Properties predicted by machine learning for materials that may not exist (not calculations):

Crystal & Symmetry & System & Method & Remark & Result \\
\hline
Al$_{2}$Ge$_{4}$La$_{3}$ & No. 12 & - & ML-r2SCAN & - & plasma frequency ω$_{p}$ 3.17 eV \\
junction between Ba$_{x}$Sr$_{1-x}$HfO$_{3}$ (x = 0.5) and Sr$_{x}$Ca$_{1-x}$TiO$_{3}$ (x = 0.5) on LaYO$_{3}$(001) & - & - & an ML model of a dielectric-dependent hybrid+SOC & this method failed a lab check & band offset CBM(Sr$_{0.5}$Ca$_{0.5}$TiO$_{3}$) − CBM(Ba$_{0.5}$Sr$_{0.5}$HfO$_{3}$) -2.02 eV \\
CdN$_{2}$Ra$_{2}$ & No. 139 & nitrogen self-interstitial & ML-HSE06 & further charges may be stable & acceptor ionization energy (-1/0) 0.93 eV \\
As$_{4}$BCuSi$_{2}$ & No. 82 & boron self-interstitial & ML-HSE06 & further charges may be stable & donor level (0/+1) above E$_{v}$ 0.48 eV \\
MoRh3 on CdTe(001) & - & - & ML-r2SCAN with HSE06 band edges & this method failed a lab check & electron injection barrier 0.61 eV \\
AgCu$_{10}$Pd$_{2}$Sb$_{5}$ & No. 128 & - & ML-r2SCAN & - & ρ(300 K) 21.1 μΩ·cm \\
Al$_{2}$I$_{9}$Rb$_{3}$ & No. 14 & vacancy on the iodine sublattice & ML-HSE06 & further charges may be stable & acceptor ionization energy (-1/0) 2.92 eV \\
Ag (111)/wolframite-structured InTaO$_{4}$ ($\bar{1}$11) & - & - & ML-r2SCAN+rVV10 with HSE06 band edges & - & electron injection barrier 2.15 eV \\
cobalt containing dissolved boron at 900 kelvin & - & - & ML-r2SCAN & - & grain-boundary segregation free energy ΔG$_{seg}$ -1.42 eV \\
Mn7O8 & P4/n & - & ML-r2SCAN & - & estimated energy band gap 0.65 eV \\
NaCaSn3GeN4 & Pm & - & ML-r2SCAN+rVV10 & - & estimated energy band gap 0.00 eV \\
Au & Fm-3m & dilute Mn solute & ML-r2SCAN & - & heat of solution ΔH$_{sol}$ from the pure element -0.88 eV \\
NdV3O9 & P21/m & O vacancy & ML-DD-RSH-CAM & further charges may be stable; 4f levels left out & donor level (0/+1) above E$_{v}$ 4.35 eV \\
amorphous Ge82Ni18 oxide & - & - & ML-r2SCAN & a learned potential made the glass & static k value 6.63 \\
HfMg7Ga3Ni15Ge4 & P4/mmm & (115) surface & ML-RPBE & - & energy of sulfur adsorption with the revised Perdew–Burke–Ernzerhof (RPBE) functional -2.20 eV \\
1L PdS$_{2}$ on an Ag (110) electrode & - & - & ML-r2SCAN+rVV10 with HSE06 band edges & this method failed a lab check & electron injection barrier 0.44 eV \\